KEuSiSe4 (P21) by ML-r2SCAN meta-GGA → elastic tensor component C12 12 GPa
FeGeRu2C (P-1, No. 2) by ML-r2SCAN meta-GGA → Im(ε) at 633 nm 24.0
K2MgNiSn7Au6 (P1, No. 1) by ML-r2SCAN meta-GGA → Im(ε) at 633 nm 19.9
GaCrTeO6 (P42nm, No. 102) by ML-r²SCAN+rVV10 → magnetisation μ0M 0.000 T
BaTa10TiF19 (P63, No. 173) by ML-r²SCAN shifted to the HSE06 gap → refractive index along the c axis at 589 nm 2.47
Sr3GaCuAgPRh2 (P3m1, No. 156) by ML-r2SCAN meta-GGA → N(EF) 0.496 per eV per atom
Ba4Al2InSbS10 (P21/c, No. 14), calculated at 300 K by ML-r²SCAN+rVV10 → c-axis phonon thermal conductivity kph 0.88 W/(m K)
AgCuScCl6 (P-31c, No. 163) by ML-r²SCAN+rVV10 → n-type DOS effective mass 7.9 m₀